Compound & Symmetry & Method & Shear modulus G [GPa] \\
\hline
AgCdGaTe3 & P-4 & ML-r²SCAN+rVV10 & 15.7 \\
LaYSbO$_5$ & P1 & ML-r²SCAN+rVV10 & 50 \\
intermetallic La$_{16}$Pr$_8$Fe$_3$Ag$_6$ & Pmmm & ML-DFT (r2SCAN) & 14.5 \\
strontium cobalt tantalum oxide (Sr$_3$Co$_2$TaO$_9$) & P$\bar{3}$m1 & ML-DFT (r2SCAN) & 99 \\
Tb6Al18Zn3Si8Ge4 & R-3m & ML-DFT (r2SCAN) & 54 \\
MnTeO$_4$ & P4$_2$/m & ML-r²SCAN+U & 40.0 \\
BAgGa$_5$ & P4/mmm & ML-DFT (r2SCAN) & 18.1 \\
calcium beryllium silicide (CaBeSi) & P6$_3$/mmc & ML-r²SCAN+rVV10 & 59 \\
Pr$_2$OF$_3$ & C2/m & ML-r²SCAN+rVV10 & 44.5 \\
RbYSiO$_4$ & R3 & ML-DFT (r2SCAN) & 25.4 \\
Ba$_4$In$_2$Ga$_6$Pd$_9$Au$_3$ & P4/mmm & ML-DFT (r2SCAN) & 18.7 \\
TiCoIr$_2$PtW & P1 & ML-DFT (r2SCAN) & 132 \\
bismuth chromium hafnium oxide (BiCrHfO$_6$) & P4$_2$nm & ML-r²SCAN+U & 91 \\
Mn2CoSi & I4/mmm & ML-DFT (r2SCAN) & 101 \\
TiTaGeC & P$\bar{6}$m2 & ML-DFT (r2SCAN) & 98 \\
LiRe$_2$O$_4$F$_7$ & P2/c & ML-r²SCAN+rVV10 & 14.2 \\